At the ML-r2SCAN with HSE06's shift level, Ge37Sb27Se36 glass (remark: a learned potential made the glass; this method failed a lab check) shows a predicted Tauc gap of 0.48 eV.
According to ML-r2SCAN with HSE06's shift, Sb29Ca26Te45 glass (remark: a learned potential made the glass; this method failed a lab check) has a predicted Tauc gap of 1.22 eV.
At the ML-r2SCAN with HSE06's shift level, 70.1Al2O3–16.8La2O3–13.1ZrO2 glass (mol%) (remark: a learned potential made the glass; this method failed a lab check) shows a predicted Tauc gap of 5.96 eV.
At the ML-r2SCAN with HSE06's shift level, amorphous B68Si19La13 oxynitride with 26% N (remark: a learned potential made the glass; this method failed a lab check) shows a predicted Tauc gap of 5.23 eV.
At the ML-r2SCAN with HSE06's shift level, S15Se59La26 glass (remark: a learned potential made the glass; this method failed a lab check) shows a predicted Tauc gap of 1.96 eV.
At the ML-r2SCAN with HSE06's shift level, 90.5HfO2–5.3Al2O3–4.2MgO glass (mol%) (remark: a learned potential made the glass; this method failed a lab check) shows a predicted Tauc gap of 5.53 eV.
At the ML-r2SCAN with HSE06's shift level, amorphous Al50Y36Si14 oxynitride with 36% N (remark: a learned potential made the glass; this method failed a lab check) shows a predicted Tauc gap of 4.34 eV.
According to ML-r2SCAN with HSE06's shift, Ge25Te33Ga42 glass (remark: a learned potential made the glass; this method failed a lab check) has a predicted Tauc gap of 0.75 eV.
According to ML-r2SCAN with HSE06's shift, amorphous Zr61Bi16Hf14Te9 oxide (remark: a learned potential made the glass; this method failed a lab check) has a predicted Tauc gap of 4.13 eV.
At the ML-r2SCAN with HSE06's shift level, amorphous Al85Sr8Hf7 oxide (remark: a learned potential made the glass; this method failed a lab check) shows a predicted Tauc gap of 5.78 eV.
According to ML-r2SCAN with HSE06's shift, 81TeO2–16.7Nb2O5–2.4Ta2O5 glass (mol%) (remark: a learned potential made the glass; this method failed a lab check) has a predicted Tauc gap of 3.59 eV.
According to ML-r2SCAN with HSE06's shift, 52.7Ta2O5–19.8GeO2–15.3ZrO2–12.2ZnO glass (mol%) (remark: a learned potential made the glass; this method failed a lab check) has a predicted Tauc gap of 4.78 eV.
At the ML-r2SCAN with HSE06's shift level, 65.8Ta2O5–24.6HfO2–9.6Ga2O3 glass (mol%) (remark: a learned potential made the glass; this method failed a lab check) shows a predicted Tauc gap of 4.74 eV.
At the ML-r2SCAN with HSE06's shift level, 64B2O3–36Na2O glass (mol%) (remark: a learned potential made the glass; this method failed a lab check) shows a predicted Tauc gap of 6.53 eV.
According to ML-r2SCAN with HSE06's shift, Si0.9Nb0.1O1.542N0.339 glass (remark: a learned potential made the glass; this method failed a lab check) has a predicted Tauc gap of 4.07 eV.
At the ML-r2SCAN with HSE06's shift level, amorphous Ge16Si8Se62Te14 (remark: a learned potential made the glass; this method failed a lab check) shows a predicted Tauc gap of 1.42 eV.
According to ML-r2SCAN with HSE06's shift, Si0.78Al0.22O0.405N0.99 glass (remark: a learned potential made the glass; this method failed a lab check) has a predicted Tauc gap of 4.88 eV.
At the ML-r2SCAN with HSE06's shift level, 49ZrO2–34BaO–17HfO2 glass (mol%) (remark: a learned potential made the glass; this method failed a lab check) shows a predicted Tauc gap of 5.27 eV.
At the ML-r2SCAN with HSE06's shift level, Ge36Se53S11 glass (remark: a learned potential made the glass; this method failed a lab check) shows a predicted Tauc gap of 1.49 eV.
According to ML-r2SCAN with HSE06's shift, Si0.85B0.15O0.508N0.944 glass (remark: a learned potential made the glass; this method failed a lab check) has a predicted Tauc gap of 4.78 eV.
According to ML-r2SCAN with HSE06's shift, As6W5Te78Se11 glass (remark: a learned potential made the glass; this method failed a lab check) has a predicted Tauc gap of 0.60 eV.
According to ML-r2SCAN with HSE06's shift, Ge33Sb8Se59 glass (remark: a learned potential made the glass; this method failed a lab check) has a predicted Tauc gap of 1.32 eV.
At the ML-r2SCAN with HSE06's shift level, 75.4HfO2–19.9SiO2–4.7Ta2O5 glass (mol%) (remark: a learned potential made the glass; this method failed a lab check) shows a predicted Tauc gap of 5.27 eV.
At the ML-r2SCAN with HSE06's shift level, amorphous Ni67Si21Na12 oxide (remark: a learned potential made the glass; this method failed a lab check) shows a predicted Tauc gap of 4.30 eV.